| Compound | Space group | Case | Method | Remark | Result |
|---|---|---|---|---|---|
| SrCl2 (111) grown on KMgF3 (100) | - | - | ML-r2SCAN+rVV10 with HSE06 band edges | - | valence-band offset (SrCl2 minus KMgF3) 1.83 eV |
| orthorhombic Ba2PuO3N | No. 71 | - | ML-DFT (r2SCAN) | - | static dielectric constant ε0 27.1 |
| triclinic NiHgZnTe3 (104) surface | No. 2 | - | ML-r2SCAN+rVV10 | - | E_surf 0.37 J m⁻² |
| tetragonal BaNiPF | No. 129 | - | ML-hybrid DFT (HSE06) | - | estimated band-gap energy 0.00 eV |
| melt-quenched amorphous Te0.44Ge0.31Se0.22Si0.03 | - | - | ML-DFT (r2SCAN) | a learned potential made the glass | static relative permittivity 17.9 |
| AgZn2(BO3)F2 | C2 | Ag migration by the vacancy mechanism, charge: 1, path: the easiest | ML-HSE06 on a learned potential's paths | - | migration energy barrier 0.45 eV |
| Mg2Zr8Mn8AlIn2 | P4/nmm | - | ML-DFT (r2SCAN) | - | elastic shear modulus 47.8 GPa |
| cubic LiB6 | No. 221 | - | ML-DFT (r2SCAN) | - | K0 146 GPa |
| BaSi(AsO4)2 | C2/m | - | ML-r2SCAN0 | - | formation enthalpy -2.20 eV atom⁻¹ |
| rhombohedral Al14V2InBiP | No. 160 | - | ML-DFT (r2SCAN) | - | estimated band-gap energy 0.00 eV |
| Na(110) on InTaO4(−111) (wolframite structure) | - | - | ML-r2SCAN+rVV10 with HSE06 band edges | - | Ec − EF at the interface 1.23 eV |
| NaCl (100) grown on SiC (110) (F-43m) | - | - | ML-r2SCAN+rVV10 with HSE06 band edges | - | valence-band offset (NaCl minus SiC) -2.87 eV |